These calculated values have been blurred a little, so none is exact

approximate HSE06 hybrid DFT gives a substitutional F impurity at the O site next to a substitutional Fe impurity at the Ga site in β-gallium(III) oxide (space group C2/m, monoclinic) a charge-state transition level (+1/0) referenced to the VBM of 2.95 eV.

approximate HSE06 hybrid DFT gives a substitutional Cu impurity at the Zn site next to a substitutional N impurity at the O site in ZnO (zinc(II) oxide) a charge-state transition level (+3/+2) referenced to the VBM of 0.4 eV.

approximate HSE06 hybrid DFT gives a Si-on-Hf antisite next to an O-site vacancy in hafnon (hafnium orthosilicate) a charge-state transition level (+2/0) referenced to the VBM of 3.81 eV.

approximate HSE06 hybrid DFT predicts that a substitutional Sn impurity at the Si site next to the H interstitial in alpha-quartz silicon dioxide (space group P3_221, trigonal) has a charge-state transition level (0/-1) referenced to the VBM of 4.21 eV.

approximate HSE06 hybrid DFT predicts that a substitutional Mg impurity at the B site next to a B-site vacancy in h-boron nitride (remark: Mg_B–v_B(+1) can rearrange into a lower defect; Mg_B–v_B(0) can rearrange into a lower defect; Mg_B–v_B(0) has rearranged away from the named sites; Mg_B–v_B can rearrange into a lower defect) has a charge-state transition level (+1/0) referenced to the VBM of 0.6 eV.

approximate HSE06 hybrid DFT gives N on C's site next to a vacancy of C in 4H-SiC (space group P63mc) a charge-state transition level (+1/0) referenced to the VBM of 1.7 eV.

approximate HSE06 hybrid DFT gives a substitutional In impurity at the Hf site next to a substitutional Nb impurity at the Hf site in monoclinic hafnia (space group P2_1/c, monoclinic) a charge-state transition level (+1/0) referenced to the VBM of -0.05 eV.

approximate HSE06 hybrid DFT predicts that a vacancy of O next to a vacancy of O in InGaZnO4 (space group P2/m) (an ordered alloy) has a charge-state transition level (+2/0) referenced to the VBM of 2.99 eV.

approximate HSE06 hybrid DFT gives a substitutional La impurity at the Ca site in α-calcium fluoride (remark: the host may rearrange around La_Ca(-1); the host may rearrange around La_Ca(-2); some electrons of La_Ca(-2) may be the host's own; a lower state of La_Ca(-2) may be missing) a charge-state transition level (-1/-2) referenced to the VBM of 8.77 eV.

approximate HSE06 hybrid DFT predicts that a substitutional O impurity at the N site next to a Ga-site vacancy in GaN (gallium(III) nitride) has a charge-state transition level (+1/0) referenced to the VBM of 0.78 eV.

approximate HSE06 hybrid DFT gives Ti on Al's site next to Zr on Al's site in alpha-Al2O3 (space group R-3c) a charge-state transition level (+2/+1) referenced to the VBM of 3.46 eV.

approximate HSE06 hybrid DFT predicts that a substitutional B impurity at the Al site next to a substitutional C impurity at the N site in AlN (aluminum nitride) (remark: B_Al–C_N(+3) has rearranged away from the named sites) has a charge-state transition level (+3/+2) referenced to the VBM of 0.85 eV.

approximate HSE06 hybrid DFT gives an O-site vacancy in cubic yttria (space group Ia-3, cubic) a charge-state transition level (+2/+1) referenced to the VBM of 3 eV.

approximate HSE06 hybrid DFT predicts that a substitutional F impurity at the O site next to a substitutional Ga impurity at the Zr site in monoclinic zirconium dioxide (remark: the host may rearrange around F_O–Ga_Zr(+2)) has a charge-state transition level (+2/+1) referenced to the VBM of 0.3 eV.

approximate HSE06 hybrid DFT predicts that a substitutional N impurity at the O site next to a substitutional Zr impurity at the Sc site in cubic scandia has a charge-state transition level (0/-2) referenced to the VBM of 5.71 eV.

approximate HSE06 hybrid DFT gives a substitutional W impurity at the Hf site next to a Zr-site vacancy in ordered Hf0.5Zr0.5O2 (space group Pc, monoclinic) (compositionally ordered alloy) (remark: a level of W_Hf–v_Zr may be missing) a charge-state transition level (-2/-3) referenced to the VBM of 3.89 eV.